| compound | symmetry | system | theory | remark | result |
|---|---|---|---|---|---|
| TiS₃(001) (P2₁/m)/AgCd₂GaS₄(100) (Pmn2₁) interface | - | - | ML-r2SCAN+rVV10 with HSE06 band edges | - | valence band offset of the film with respect to the substrate 0.61 eV |
| Ba₂Ag₃InAl₄ | P-4m2 | - | ML-DFT-r2SCAN | - | bulk modulus 54 GPa |
| Ga₄Fe₂PbO₉ | Cmcm | - | ML-DFT-r2SCAN | - | hole mass 26.0 m0 |
| IrO₂(100) (P4₂/mnm)/MoSi₂(101) (I4/mmm) interface, fit 4 | - | - | ML-r2SCAN+rVV10 | this method failed a lab check | work of separation 3.77 J m⁻² |
| CaCoAg | Pma2 | - | ML-DFT-r2SCAN | - | ρ(300 K) 20.4 μΩ·cm |
| amorphous Ge16Si9Ga3Te72 | - | - | ML-r2SCAN+D3 | a learned potential made the glass | predicted gap without tail states 1.00 eV |
| Nb7In3Bi2 | Cmmm | (010) surface | ML-DFT-r2SCAN | - | workfunction 4.18 eV |
| Sc₃Mn₄NiGe₈ | Cmmm | - | ML-DFT-r2SCAN | - | predicted band gap 0.00 eV |
| La₂CaBi₄ | P-4m2 | (112) surface | ML-r2SCAN+rVV10 | - | surface energy σ 0.78 J m⁻² |
| ScZr₅CuTe₂ | Amm2 | - | ML-r2SCAN+rVV10 | - | elastic shear modulus 59 GPa |
| CuAuAl₂S₄ | I-42m | - | ML-r2SCAN+rVV10, quasi-harmonic to first order | - | average linear CTE at 300 K (r2SCAN) 7.3 ×10⁻⁶ K⁻¹ |
| Y₂Ti₂O₅Te₂ | I4/mmm | - | ML-DFT-r2SCAN | - | formation energy -2.94 eV/atom |
| MgBe₃Te₄ | P-43m | absolute temperature 300 K | ML-r2SCAN+rVV10 | - | lattice thermal conductivity without isotope scattering 24.5 W m⁻¹ K⁻¹ |
| ScGa₃HC₃N₅ | Cm | - | ML-DFT-r2SCAN | - | high-frequency relative permittivity 4.45 |
| amorphous Si68Mg19Ta13 oxide | - | - | ML-DFT-HSE06 | a learned potential made the glass | predicted E_g (with band tails) 5.13 eV |
| NaTbGeO4 | Pnma | neutral O vacancy, O-rich | ML-DFT-r2SCAN | - | E_form 4.12 eV |
| pentavanadium trisilicide (V₅Si₃) | I4/mcm | - | ML-DFT-r2SCAN | without LO-TO splitting | highest Γ-point phonon frequency 521 cm⁻¹ |
| β-Al₁.₅In₀.₂₅Ga₀.₂₅O₃/β-Al₀.₂₅In₀.₂₅Ga₁.₅O₃ heterojunction, coherently strained to (010)-oriented β-Ga₂O₃ | - | - | an ML model of a dielectric-dependent hybrid + SOC | this method failed a lab check | conduction band offset of the second layer with respect to the first layer -0.97 eV |
| NaSbO₃/BaₓCa₁₋ₓTiO₃ (x = 0.5) heterojunction, coherently strained to (001)-oriented PrScO₃ | - | - | an ML model of a dielectric-dependent hybrid + SOC | this method failed a lab check | conduction band offset of the second layer with respect to the first layer 1.27 eV |
| Au(111) (Fm-3m) on top of GaP(110) (F-43m) | - | - | ML-r2SCAN+rVV10 with HSE06 band edges | this method failed a lab check | Schottky barrier height for electrons 1.34 eV |
| EuCoGe₃ | I4mm | - | ML-DFT-r2SCAN | - | Drude plasma frequency 3.04 eV |
| Ta₃V₇Si₆ | Cm | - | ML-DFT-r2SCAN | - | predicted band gap 0.00 eV |
| ThCoGe₃ | I4mm | - | ML-DFT-r2SCAN | - | predicted band gap 0.00 eV |
| lithium metaarsenite (LiAsO₂) | Cc | erbium on the lithium site (ErLi) | ML-r2SCAN with HSE06 band edges | further charges may be stable; 4f levels left out | (0/+) charge transition level above the VBM 2.81 eV |